{"formula": "Re/3C-SiC(001) Schottky contact", "xc": "ML-r2SCAN with HSE06 band edges", "remark": "this method failed a lab check", "n-type Schottky barrier [eV]": 0.6}
{"formula": "TaTe2/ZnO(0001) Schottky contact", "xc": "ML-r2SCAN with HSE06 band edges", "remark": "this method failed a lab check", "n-type Schottky barrier [eV]": -0.8}
{"formula": "Pt5Ga3/InP(001) Schottky contact", "xc": "ML-r2SCAN with HSE06 band edges", "remark": "this method failed a lab check", "n-type Schottky barrier [eV]": 0.4}
{"formula": "Rh3Te2/Si(001) Schottky contact", "xc": "ML-r2SCAN with HSE06 band edges", "remark": "this method failed a lab check", "n-type Schottky barrier [eV]": 0.6}
{"formula": "Mo3Ge/4H-SiC(0001) Schottky contact", "xc": "ML-r2SCAN with HSE06 band edges", "remark": "this method failed a lab check", "n-type Schottky barrier [eV]": 1.1}
{"formula": "V3Rh on β-Ga2O3(100)", "xc": "ML-r2SCAN with HSE06 band edges", "remark": "this method failed a lab check", "n-type Schottky barrier [eV]": 0.2}
{"formula": "Ta/c-BN(001) Schottky contact", "xc": "ML-r2SCAN with HSE06 band edges", "remark": "this method failed a lab check", "n-type Schottky barrier [eV]": 3.0}
{"formula": "YSe/Ga2AsP(001) Schottky contact", "xc": "ML-r2SCAN with HSE06 band edges", "remark": "this method failed a lab check", "n-type Schottky barrier [eV]": 1.2}
{"formula": "AuGa2/InAlP2(001) Schottky contact", "xc": "ML-r2SCAN with HSE06 band edges", "remark": "this method failed a lab check", "n-type Schottky barrier [eV]": 1.3}
{"formula": "CoSb/ZnO(0001) Schottky contact", "xc": "ML-r2SCAN with HSE06 band edges", "remark": "this method failed a lab check", "n-type Schottky barrier [eV]": -0.4}
{"formula": "V3Rh on AlP(001)", "xc": "ML-r2SCAN with HSE06 band edges", "remark": "this method failed a lab check", "n-type Schottky barrier [eV]": 0.7}
{"formula": "NiAl/ZnO(000-1) Schottky contact", "xc": "ML-r2SCAN with HSE06 band edges", "remark": "this method failed a lab check", "n-type Schottky barrier [eV]": 0.0}
{"formula": "PdSn/c-BN(001) Schottky contact", "xc": "ML-r2SCAN with HSE06 band edges", "remark": "this method failed a lab check", "n-type Schottky barrier [eV]": 3.3}
{"formula": "Fe2P on CdTe(110)", "xc": "ML-r2SCAN with HSE06 band edges", "remark": "this method failed a lab check", "n-type Schottky barrier [eV]": 0.1}
{"formula": "PuSi6/β-Ga2O3(100) Schottky contact", "xc": "ML-r2SCAN with HSE06 band edges", "remark": "this method failed a lab check", "n-type Schottky barrier [eV]": 0.2}
{"formula": "Zr2Ag/Cd2SeTe(001) Schottky contact", "xc": "ML-r2SCAN with HSE06 band edges", "remark": "this method failed a lab check", "n-type Schottky barrier [eV]": -0.1}
{"formula": "Ta2Co/AlGaSb2(110) Schottky contact", "xc": "ML-r2SCAN with HSE06 band edges", "remark": "this method failed a lab check", "n-type Schottky barrier [eV]": 0.4}
{"formula": "CoGa/Ge(111) Schottky contact", "xc": "ML-r2SCAN with HSE06 band edges", "remark": "this method failed a lab check", "n-type Schottky barrier [eV]": 0.6}
{"formula": "Pd3Sn/SiGe(001) Schottky contact", "xc": "ML-r2SCAN with HSE06 band edges", "remark": "this method failed a lab check", "n-type Schottky barrier [eV]": 0.7}
{"formula": "YCo5/Si(111) Schottky contact, with segregated C", "xc": "ML-r2SCAN with HSE06 band edges", "remark": "this method failed a lab check", "n-type Schottky barrier [eV]": 0.5}
{"formula": "Au2Ga/GaN(0001) Schottky contact", "xc": "ML-r2SCAN with HSE06 band edges", "remark": "this method failed a lab check", "n-type Schottky barrier [eV]": 1.0}
{"formula": "CuSe2/3C-SiC(110) Schottky contact", "xc": "ML-r2SCAN with HSE06 band edges", "remark": "this method failed a lab check", "n-type Schottky barrier [eV]": 0.2}
{"formula": "VH2/Ge(001) Schottky contact", "xc": "ML-r2SCAN with HSE06 band edges", "remark": "this method failed a lab check", "n-type Schottky barrier [eV]": 0.5}
{"formula": "Ti2Pd3 on AlGaSb2(001)", "xc": "ML-r2SCAN with HSE06 band edges", "remark": "this method failed a lab check", "n-type Schottky barrier [eV]": 0.5}
{"formula": "ZrMo2/AlGaN2(10-10) Schottky contact", "xc": "ML-r2SCAN with HSE06 band edges", "remark": "this method failed a lab check", "n-type Schottky barrier [eV]": 1.6}
{"formula": "Co/6H-SiC(000-1) Schottky contact", "xc": "ML-r2SCAN with HSE06 band edges", "remark": "this method failed a lab check", "n-type Schottky barrier [eV]": 1.2}
{"formula": "VB/In2AsP(001) Schottky contact", "xc": "ML-r2SCAN with HSE06 band edges", "remark": "this method failed a lab check", "n-type Schottky barrier [eV]": 0.0}
{"formula": "YAu/Ge(110) Schottky contact", "xc": "ML-r2SCAN with HSE06 band edges", "remark": "this method failed a lab check", "n-type Schottky barrier [eV]": 0.5}
{"formula": "MgPd/GaN(000-1) Schottky contact", "xc": "ML-r2SCAN with HSE06 band edges", "remark": "this method failed a lab check", "n-type Schottky barrier [eV]": 1.2}
{"formula": "Mg2Y on diamond(001)", "xc": "ML-r2SCAN with HSE06 band edges", "remark": "this method failed a lab check", "n-type Schottky barrier [eV]": 4.3}
{"formula": "V2C/AlGaAs2(110) Schottky contact", "xc": "ML-r2SCAN with HSE06 band edges", "remark": "this method failed a lab check", "n-type Schottky barrier [eV]": 0.7}
{"formula": "HfRu/Si(110) Schottky contact, with segregated Hf", "xc": "ML-r2SCAN with HSE06 band edges", "remark": "this method failed a lab check", "n-type Schottky barrier [eV]": 0.4}